Estimates, from a fitted model

# ML-estimated band gap [eV]; ML-estimated atomic volume [Å³ per atom]
BaSr2As2: 1.63, 35.5
Y₀.₇₅Sc₀.₂₅I₃: 3.11, 41.2
Y0.06Sc0.94Ca0.03CuN2: 1.23, 11.15
Ba2Cu2ZnSe2O2: 2.17, 18.46
NaSbS₁.₂Se₀.₈: 1.52, 25.1
Cs₀.₁₅Rb₀.₈₅AuCl₄: 2.35, 29.6
Tl₂AlCoSe₄: 1.42, 26.1
Sr₄Ga₀.₇₅Al₀.₂₅AgSe₆: 2.37, 26.8